ML-HSE06 gives LaNi3Ge2 (Imma) a predicted band gap of 0.0 eV.
ML-HSE06 gives TlCd(ClO2)3 (#146) a predicted band gap of 4.6 eV.